Estimated by a model fitted to DFT

surrogate r2SCAN+rVV10 predicts that TaB (101) with a Pt$_3$Sn (111) overlayer (remark: this method has passed no lab check, and failed one on pairs that react) has an ideal work of separation of 3.9 J/m^2. surrogate r2SCAN+rVV10 gives a Ta (110) (Im$\bar{3}$m)/Nd$_2$O$_2$S (0001) (P$\bar{3}$m1) stack (remark: this method failed a lab check: work of separation) an ideal work of separation of 1.88 J/m^2. surrogate r2SCAN+rVV10 gives a RuAl (100) (Pm$\bar{3}$m)/InP (100) (F$\bar{4}$3m) stack (remark: this method failed a lab check: work of separation) an ideal work of separation of 4.96 J/m^2. surrogate r2SCAN+rVV10 predicts that a WB (001) (I4$_1$/amd)/Ta$_3$Al$_2$C (100) (P4$_1$32) stack has an ideal work of separation of 4.3 J/m^2. surrogate r2SCAN+rVV10 gives a MnGa (001) (P4/mmm)/Nb$_4$AlC$_3$ (0001) (P6$_3$/mmc) stack an ideal work of separation of 4.33 J/m^2. surrogate r2SCAN+rVV10 gives an AlInN$_2$ (010) (Pmc2$_1$) [wurtzite (10-10)]/SrZn$_2$As$_2$ (10$\bar{1}$1) (P$\bar{3}$m1) stack an ideal work of separation of 1.33 J/m^2. surrogate r2SCAN+rVV10 gives Pnma MoO3(100) on F-43m NbRuSb(110) an ideal work of separation of 2.05 J/m^2. surrogate r2SCAN+rVV10 gives a ZrRh$_3$ (100) (Pm$\bar{3}$m)/NiSb$_2$ (101) (Pnnm) stack an ideal work of separation of 3.29 J/m^2. surrogate r2SCAN+rVV10 gives an YSi$_2$ (101) (I4$_1$/amd)/BaPd (111) (Cmcm) stack an ideal work of separation of 1.91 J/m^2. surrogate r2SCAN+rVV10 predicts that P6/mmm HfB2(10-11) on Im-3m Nb(110) has an ideal work of separation of 4.2 J/m^2. surrogate r2SCAN+rVV10 gives a Hf$_3$Si$_2$ (100) (P4/mbm)/Nb$_2$B$_3$ (010) (Cmcm) stack an ideal work of separation of 4.15 J/m^2. surrogate r2SCAN+rVV10 predicts that a TiN (100) (Fm$\bar{3}$m)/Na (100) (Im$\bar{3}$m) stack has an ideal work of separation of 0.56 J/m^2. surrogate r2SCAN+rVV10 gives P4/nmm TaMoN(001) on Pm-3m Ba3SnO(110) an ideal work of separation of 0.69 J/m^2. surrogate r2SCAN+rVV10 predicts that a Cr$_2$AlC (0001) (P6$_3$/mmc)/BN (110) (F$\bar{4}$3m) stack (remark: this method failed a lab check: work of separation) has an ideal work of separation of 3.5 J/m^2. surrogate r2SCAN+rVV10 predicts that a VNi$_3$ (101) (I4/mmm)/Ge (111) (Fd$\bar{3}$m) stack (remark: this method failed a lab check: work of separation) has an ideal work of separation of 3.62 J/m^2. surrogate r2SCAN+rVV10 predicts that a NbIr (101) (P4/mmm)/CaS (100) (Fm$\bar{3}$m) stack (remark: this method failed a lab check: work of separation) has an ideal work of separation of 1.03 J/m^2. surrogate r2SCAN+rVV10 gives a TiGa$_3$ (001) (I4/mmm)/ZrN (100) (Fm$\bar{3}$m) stack an ideal work of separation of 1.96 J/m^2. surrogate r2SCAN+rVV10 gives a Hf$_3$Ge (110) (P4$_2$/n)/Nb (110) (Im$\bar{3}$m) stack an ideal work of separation of 4.22 J/m^2. surrogate r2SCAN+rVV10 gives a TaIr$_3$ (111) (Pm$\bar{3}$m)/FeF$_2$ (101) (P4$_2$/mnm) stack (remark: this method failed a lab check: work of separation) an ideal work of separation of 1.76 J/m^2. surrogate r2SCAN+rVV10 predicts that a K$_2$PtS$_2$ (011) (Immm)/AlN (10$\bar{1}$0) (P6$_3$mc) stack has an ideal work of separation of 0.68 J/m^2. surrogate r2SCAN+rVV10 predicts that a Co (0001) (P6$_3$/mmc)/Ni$_3$C (01$\bar{1}$2) (R$\bar{3}$c) stack has an ideal work of separation of 3.69 J/m^2. surrogate r2SCAN+rVV10 predicts that a SrBiO$_3$ (10$\bar{1}$) (P2$_1$/c)/LaYO$_3$ (001) (Pnma) stack has an ideal work of separation of 2.28 J/m^2. surrogate r2SCAN+rVV10 predicts that a BiFeO$_3$ (11$\bar{2}$0) (R3c)/Bi$_2$TeO$_5$ (100) (Aem2) stack has an ideal work of separation of 0.75 J/m^2. surrogate r2SCAN+rVV10 predicts that Cmcm YSi(111) on I-4 Zr3Te(110) has an ideal work of separation of 2.96 J/m^2. surrogate r2SCAN+rVV10 predicts that F-43m ScNiSb(110) on I-42d CdSnAs2(101) has an ideal work of separation of 1.63 J/m^2. surrogate r2SCAN+rVV10 gives P6/mmm TaB2(0001) on R-3m RbErO2(0001) (remark: this method failed a lab check: work of separation) an ideal work of separation of 0.53 J/m^2. surrogate r2SCAN+rVV10 predicts that a Dy (0001) (P6$_3$/mmc)/CaGeN$_2$ (110) (I$\bar{4}$2d) stack (remark: this method failed a lab check: work of separation) has an ideal work of separation of 2.49 J/m^2. surrogate r2SCAN+rVV10 predicts that a RbBr (100) (Fm$\bar{3}$m)/AlF$_3$ (10$\bar{1}$4) (R$\bar{3}$c) stack has an ideal work of separation of 0.3 J/m^2. surrogate r2SCAN+rVV10 predicts that a K$_2$O (110) (Fm$\bar{3}$m)/BaBiO$_3$ (010) (C2/m) stack has an ideal work of separation of 0.69 J/m^2. surrogate r2SCAN+rVV10 gives a HfSi$_2$ (010) (Cmcm)/PtF$_4$ (010) (Fdd2) stack (remark: this method failed a lab check: work of separation) an ideal work of separation of 5.28 J/m^2. surrogate r2SCAN+rVV10 gives a TaN (10$\bar{1}$0) (P$\bar{6}$2m)/FeRh (100) (Pm$\bar{3}$m) stack an ideal work of separation of 4.84 J/m^2. surrogate r2SCAN+rVV10 predicts that Fm-3m Au(111) on Pnma BaI2(001) (remark: this method failed a lab check: work of separation) has an ideal work of separation of 0.54 J/m^2.